Estimated by a model fitted to DFT

3C-SiC (F-43m), extra H atom between lattice sites as a nearest neighbour of the Be_Si substitutional defect
functional: surrogate HSE06
energy gain upon Be_Si(-2) + H_i(+1) → Be_Si–H_i(-1): 2.84 eV